Estimates, from a fitted model

Columns: ML-estimated lattice constant c [Å]; ML-estimated bulk modulus [GPa]; ML-estimated volume per atom [Å³]
rhombohedral GdAl7Cu3 [R-3c]: 11.2 101 16.00
tetragonal Te2SbO2 [I4/mmm]: 12.1 40.3 21.0
trigonal Cd3Pt2 [P-3m1]: 4.58 116 19.10
CrO2Pd0.94Pt0.06 [R-3m]: 19.8 186 11.11
YbMn2Bi2 [P-3m1]: 7.6 39.0 28.0
tetragonal Cs4IrS4 [I4/m]: 6.7 17.2 34.6
rhombohedral LiLaS2 [R-3m]: 17.9 51 22.3
tetragonal KNdO2 [I41/amd]: 16.0 78 17.59
tetragonal K2Ag2IrSe4 [P42/mcm]: 10.0 27.7 25.8
rhombohedral BaCo2As1.72V0.28O8 [R-3]: 22.0 60 12.98
SrYPO5 [P3121]: 7.2 104 13.29
tetragonal Pb2SiBr2O3 [P4/mbm]: 8.4 32.8 21.0
rhombohedral Ge0.95Sn0.05Bi2Te4 [R-3m]: 37.4 35.1 31.1
hexagonal Sr3Zn3CrH [P63/m]: 8.7 31.4 25.8
tetragonal Li2MgDy2 [P4/mbm]: 6.0 32.4 25.7
Ti3Al7Cr3Si5 [P63/mmc]: 8.7 139 14.22
tetragonal DyOs4Ga6 [I-42m]: 8.5 183 15.70
rhombohedral NaWO2 [R-3m]: 14.0 168 10.63
tetragonal Eu2NiGe2Se6O [P-421m]: 7.2 44.9 24.4
hexagonal CoCu3Cl3F6 [P63/m]: 9.7 30.5 15.39
tetragonal SrCo1.93As2Ni0.07 [I4/mmm]: 12.3 65 18.27
hexagonal Yb0.05Ca0.95Pd2Al3 [P6/mmm]: 5.1 108 17.83
LaGe0.8P1.2Os2 [I4/mmm]: 9.8 147 17.94
PtP2S6 [R3]: 10.4 24.2 21.5